# Neural-network predictions for possibly hypothetical materials

Within ML-r2SCAN, Sr2ZrSe4 (strontium zirconium selenide) in Pbam is found to have a r²SCAN energy gap without spin-orbit interaction of 1.16 eV.